# Machine-learning estimates for real and hypothetical materials (not calculations)

Formula & Symmetry & System & Functional & Formation energy E_f [eV] \\
\hline
Y2MnBBi & C2, #5 & neutral missing Y atom (VY), Y-rich & ML-r2SCAN & 2.7 \\
Ba4As2Se & Pnma & neutral Se vacancy, Se-rich & ML-r2SCAN+rVV10 & 5.0 \\
Ba6AlGa3As8 & Pnma, #62 & neutral missing As atom (VAs), As-rich & ML-r2SCAN+rVV10 & 2.5 \\
SrAl2O4 & P21 & neutral O vacancy, O-rich & ML-r2SCAN & 6.5 \\